Estimates, from a fitted model

Columns: ML-estimated bulk modulus K [GPa]; ML-estimated hardness [GPa]; ML-estimated Debye temperature [kelvins]; ML-estimated thermal conductivity λ [W/(cm K)]; ML-estimated volume per atom [Å³]
La3Tl2Ga3O12: 131 7.3 365 0.0241 14.16
CaNiAsF (Cmme): 77 3.7 314 0.0471 16.17
FeH2SeO5: 45.0 3.2 360 0.0287 10.87
Cu0.32Bi2Se2.2Te0.8: 39.2 1.0 161 0.0061 29.1
SbS: 26.8 1.0 202 0.0144 25.5
Li3CoF6 (P2_1/c): 54 3.1 483 0.0265 9.89
HfBr: 44.0 2.6 189 0.0307 24.4
Cs2Cd3I8: 11.0 0.55 98.1 0.00327 43.5
Mn2Fe0.41Co1.59P2 (Pnma): 145 8 508 0.0455 11.74
La2Si3Hg3O12: 108 4.9 313 0.0167 13.73
CaFe1.95Al0.05O4: 167 7.1 590 0.051 10.82
K6Ti2S3Br26: 10.6 0.64 123 0.00498 32.6
SmEuO3: 143 8 380 0.0367 14.67
Ca2CuOsO6: 152 9 412 0.0275 11.33
Fe2TeO4: 74 4.3 345 0.0192 13.19
Ni2Mo3O: 293 11 467 0.088 12.56
ZnAl4NiO8: 217 14 756 0.060 9.40
CoFeO3: 223 10 579 0.111 9.50
Pb0.92Ca0.08BiO2I: 40.5 1.3 166 0.0067 22.6
NaTa3In4O12: 128 9 352 0.0177 13.38
Al0.13Fe0.87HO2: 137 6.4 588 0.060 8.69
CdCr2Te4: 59 2.4 189 0.0219 27.4
RuOs4: 390 6.0 477 0.92 13.91
V2SnN: 160 4.1 355 0.173 13.23